Estimated by a model fitted to DFT

monoclinic HfO2 (space group P21/c), Na at the Hf position paired with Se at the O position
functional: ML-estimated hybrid DFT (HSE06)
binding energy ((Na_Hf-Se_O)[−3] formed from Na_Hf[−3] + Se_O[0], > 0 is attractive): 0.77 eV

GaN, Be at the Ga position paired with a native Ga interstitial
functional: surrogate hybrid DFT (HSE06)
remark: shallow levels aren't counted
(0/+2) level's depth below the conduction band minimum: 0.26 eV

alpha-quartz SiO2 (space group P3221), Be at the Si position paired with C at the O position
functional: ML-predicted hybrid DFT (HSE06)
remark: shallow levels aren't counted
(−4/−2) level relative to the valence band maximum: 6.95 eV

tetragonal HfSiO4 (space group I41/amd), Sb_i migration, zircon-type, singly positive
functional: ML-estimated hybrid DFT (HSE06)
migration barrier: 0.62 eV